# Predictions of a model fitted to DFT for possibly hypothetical materials (not simulated directly)

Li3NbO4(100) on V2C(111)
functional: ML-r²SCAN+rVV10
remark: this method failed a lab check
interfacial work of separation: 2.27 J/m2

YCuS2 [Pnma], Zr replacing Y, in the growth that favours it most
functional: ML-r²SCAN with HSE06 band edges
remark: further charges may be stable
midgap formation energy: 0.51 eV